1. orthorhombic Gd3SbO7 (No. 62): ML-r2SCAN (remark: without LO-TO splitting) maximum zone-center phonon frequency (no LO-TO splitting) 775 cm^-1
2. triclinic Ca2TlRuO6 (No. 2): ML-r2SCAN (remark: without LO-TO splitting) maximum zone-center phonon frequency (no LO-TO splitting) 698 cm^-1
3. monoclinic CaAlInS7 (No. 14): ML-r2SCAN+rVV10 (remark: without LO-TO splitting) maximum zone-center phonon frequency (no LO-TO splitting) 539 cm^-1
4. alpha-Li2O: ML-r2SCANh (remark: without LO-TO splitting) maximum zone-center phonon frequency (no LO-TO splitting) 530 cm^-1
5. CsLiN2H4S2O6 (P-1): ML-r2SCAN (remark: without LO-TO splitting) maximum zone-center phonon frequency (no LO-TO splitting) 3488 cm^-1
6. trigonal AlHf2O3 (No. 154): ML-r2SCAN (remark: without LO-TO splitting) maximum zone-center phonon frequency (no LO-TO splitting) 668 cm^-1
7. Y2SeTe2 (Immm): ML-r2SCAN+rVV10 (remark: without LO-TO splitting) maximum zone-center phonon frequency (no LO-TO splitting) 194 cm^-1
8. rhombohedral K4MnBr6 (No. 167): ML-r2SCAN+rVV10 (remark: without LO-TO splitting) maximum zone-center phonon frequency (no LO-TO splitting) 178 cm^-1
9. orthorhombic CaFe2O4 (No. 63): ML-r2SCAN+U (remark: without LO-TO splitting) maximum zone-center phonon frequency (no LO-TO splitting) 668 cm^-1
10. NaV9BiSe2S8 (C2): ML-r2SCAN (remark: without LO-TO splitting) maximum zone-center phonon frequency (no LO-TO splitting) 388 cm^-1
11. trigonal MnNiSb2 (No. 164): ML-r2SCAN (remark: without LO-TO splitting) maximum zone-center phonon frequency (no LO-TO splitting) 229 cm^-1
12. monoclinic CaSn3S4 (No. 6): ML-r2SCAN+rVV10 (remark: without LO-TO splitting) maximum zone-center phonon frequency (no LO-TO splitting) 300 cm^-1
13. Zr6Co6C (Fd-3m): ML-r2SCAN (remark: without LO-TO splitting) maximum zone-center phonon frequency (no LO-TO splitting) 523 cm^-1
14. K2ZnV2O7 (P42/mnm): ML-r2SCAN (remark: without LO-TO splitting) maximum zone-center phonon frequency (no LO-TO splitting) 980 cm^-1
15. trigonal Pu2Te3 (No. 162): ML-r2SCAN+rVV10 (remark: without LO-TO splitting) maximum zone-center phonon frequency (no LO-TO splitting) 140 cm^-1
16. tetragonal ScGeSO6 (No. 102): ML-r2SCAN+U (remark: without LO-TO splitting) maximum zone-center phonon frequency (no LO-TO splitting) 943 cm^-1
17. CsNa2H3 (Fm-3m): ML-r2SCAN+rVV10 (remark: without LO-TO splitting) maximum zone-center phonon frequency (no LO-TO splitting) 900 cm^-1
18. AgAlSSe (P31c): ML-r2SCAN+rVV10 (remark: without LO-TO splitting) maximum zone-center phonon frequency (no LO-TO splitting) 445 cm^-1
19. NaFeNiBr3Cl3 (Cmc21): ML-r2SCAN+U (remark: without LO-TO splitting) maximum zone-center phonon frequency (no LO-TO splitting) 327 cm^-1
20. tetragonal BaNd2BeO5 (No. 140): ML-r2SCAN (remark: without LO-TO splitting) maximum zone-center phonon frequency (no LO-TO splitting) 827 cm^-1
21. cubic Ti2Co9NiN3 (No. 221): ML-r2SCAN (remark: without LO-TO splitting) maximum zone-center phonon frequency (no LO-TO splitting) 649 cm^-1
22. cubic Al2VGa (No. 225): ML-r2SCAN (remark: without LO-TO splitting) maximum zone-center phonon frequency (no LO-TO splitting) 326 cm^-1
23. LiCa3RuO6 (R-3c): ML-r2SCAN+U (remark: without LO-TO splitting) maximum zone-center phonon frequency (no LO-TO splitting) 722 cm^-1
24. triclinic ZrTi2O6 (No. 1): ML-r2SCAN (remark: without LO-TO splitting) maximum zone-center phonon frequency (no LO-TO splitting) 815 cm^-1
25. orthorhombic CuNb2O6 (No. 60): ML-PBEsol+U (remark: without LO-TO splitting) maximum zone-center phonon frequency (no LO-TO splitting) 872 cm^-1
26. YSb7(PO4)8 (Cm): ML-r2SCAN (remark: without LO-TO splitting) maximum zone-center phonon frequency (no LO-TO splitting) 1224 cm^-1
27. Ba2GaNbO6 (Fm-3m): ML-r2SCAN (remark: without LO-TO splitting) maximum zone-center phonon frequency (no LO-TO splitting) 782 cm^-1
28. rhombohedral ordered Sn0.5Si0.5F3 (No. 148): ML-r2SCAN+U (remark: without LO-TO splitting) maximum zone-center phonon frequency (no LO-TO splitting) 720 cm^-1
29. monoclinic Sr3ZnIrO6 (No. 15): ML-PBEsol+U (remark: without LO-TO splitting) maximum zone-center phonon frequency (no LO-TO splitting) 644 cm^-1
30. trigonal Pr2O2(CN2) (No. 164): ML-r2SCAN (remark: without LO-TO splitting) maximum zone-center phonon frequency (no LO-TO splitting) 2134 cm^-1
31. hexagonal MnP2O7 (No. 176): ML-LDA (remark: without LO-TO splitting) maximum zone-center phonon frequency (no LO-TO splitting) 1244 cm^-1
32. orthorhombic CaIn2Se4 (No. 66): ML-r2SCAN+rVV10 (remark: without LO-TO splitting) maximum zone-center phonon frequency (no LO-TO splitting) 253 cm^-1